Estimated by a model fitted to DFT

the cubic NbC (100)/cubic RhSi (100) interface was studied in surrogate r²SCAN+rVV10, where its work of separation (WoS) equals 2.87 J/m2.
C2/m BiSe2(100) on P-3m1 SrZn2As2(10-11) was studied in surrogate r²SCAN+rVV10, where its work of separation (WoS) equals 0.64 J/m2.